Provenance: each value below was estimated by a machine-learned model emulating the named method, and none was calculated or measured. Some random noise has been added.

Q: What is the estimated r2SCAN interfacial work of separation for La2O3(0001) (A-type sesquioxide structure) covered first with S at 2.8 atoms per nm² and then with Zr(0001) (remark: not checked against measurements)? A: 1.7 J/m².
System: Bi(0001) deposited over 9.8e14 atoms/cm² of Ti on MnP-type NiSi(011) (remark: not checked against measurements); functional: estimated r2SCAN; relaxed separation work (lower of the values for leaving the impurity on the film or on the substrate): 2.0 J/m².
Here the relaxed separation work (lower of the values for leaving the impurity on the film or on the substrate) for Rh(001) on LiNbO3(11-20) (lithium niobate structure) with 6.1 H atoms per square nanometre trapped beneath the film (remark: this method failed a lab check: a work of adhesion's change between two substrates) is given by estimated r2SCAN+rVV10 as 1.20 J/m².
Here the work of separation (relaxed separated slabs minus the joined interface, per unit area, with the impurity on its preferred side) for Sn(100) on Ni2Si(210) (Co2Si structure) with H at an areal density of 6.4 nm^-2 where the two meet (remark: not checked against measurements) is given by estimated r2SCAN as 0.8 J/m².
[estimated r2SCAN+rVV10] The work of separation for LiF(110) (rock salt structure) coated with Nb(110), with 13.4 atoms/nm² of Cl at the boundary (remark: this method failed a lab check: a work of adhesion's change between two substrates) is 0.3 J/m2.
Property: relaxed work of separation; system: Li(110) on TaN-ended Ta2N(-12-11) (ε-Fe2N structure) with an amount of C equivalent to 1.17 ML between them (remark: not checked against measurements); estimated r2SCAN value: 2.4 J/m2.
Entry for Zn(0001) on W-ended WC(0001) (tungsten carbide structure) with F at 0.44 monolayer coverage between them (remark: not checked against measurements): estimated r2SCAN relaxed separation work (lower of the values for leaving the impurity on the film or on the substrate) = 0.7 J/m².
Note on Ca(111) deposited over 9.3 B atoms per square nanometre on Ti-ended Ti2AlC(0001) (211 MAX structure) (remark: this method has passed no lab check, and failed one on pairs that react): work of separation (relaxed, with the impurity staying on whichever surface gives the lower energy) with estimated r2SCAN+rVV10 is 2.96 J/m².
Based on estimated r2SCAN+rVV10, the interfacial work of separation for β-YF3-type YF3(010) covered first with 2.4 atoms/nm² of B and then with Mo(110) (remark: this method failed a lab check: a work of adhesion's change between two substrates) is estimated at 0.49 J/m2.
As for the Ni(001)/TiO2-ended SrTiO3(001) (cubic perovskite structure) interface after the addition of 5.3e14 atoms/cm² of N (remark: this method failed a lab check: a work of adhesion's change between two substrates), the relaxed work of separation (cost per unit area of detaching the film, with the impurity on the more favourable face) with estimated r2SCAN+rVV10 comes out at about 1.07 J/m2.
Our estimated r2SCAN+rVV10 estimate of the relaxed interfacial work of separation for Sc(0001) on VB(111) (CrB structure) with an amount of S equivalent to 0.78 ML trapped beneath the film (remark: this method has passed no lab check, and failed one on pairs that react) is 1.2 J/m2.
The estimated r2SCAN number for the relaxed separation work (lower of the values for leaving the impurity on the film or on the substrate) of the interface between Ir(001) and rutile-type TiO2(100) containing C at 0.36 monolayer coverage (remark: not checked against measurements) is 0.0 J/m².
The estimated r2SCAN+rVV10 value of the relaxed film-substrate work of separation for Sb(0001)/TaSi2(10-11) (C40 structure) with Mn at 4.1 atoms per nm² between film and substrate (remark: this method has passed no lab check, and failed one on pairs that react) is 1.5 J/m².
The estimated r2SCAN value of the work of separation (relaxed separated slabs minus the joined interface, per unit area, with the impurity on its preferred side) for rock salt-type ZrC(110) covered first with an amount of Cr equivalent to 0.60 ML and then with Ru(0001) (remark: not checked against measurements) is 4.21 J/m2.
When the In(101)-on-LiNbO3(11-20) (lithium niobate structure) interface carrying Cl at an areal density of 3.7 nm^-2 (remark: this method failed a lab check: a work of adhesion's change between two substrates) is treated with estimated r2SCAN+rVV10, the relaxed work of separation (cost per unit area of detaching the film, with the impurity on the more favourable face) is 0.8 J/m².
Estimated r2SCAN work of adhesion (energy per area to part the interface into relaxed surfaces, leaving the impurity where the energy is lower) for an interface holding 3.5 atoms/nm² of S between Mg(0001) and YOF(0001) (rhombohedral oxyfluoride structure) (remark: not checked against measurements): 0.28 J/m².
Note that the estimated r2SCAN work of adhesion (energy per area to part the interface into relaxed surfaces, leaving the impurity where the energy is lower) for the CuZn(110)/rhombohedral MoB2-type MoB2(01-12) interface with 12.1 B atoms per square nanometre (remark: not checked against measurements) is 2.6 J/m2.
In estimated r2SCAN, the work of adhesion (energy per area to part the interface into relaxed surfaces, leaving the impurity where the energy is lower) associated with the TiN(001)/TiSi(210) (FeB structure) boundary decorated with 8.2 C atoms per square nanometre (remark: not checked against measurements) is about 0.98 J/m².
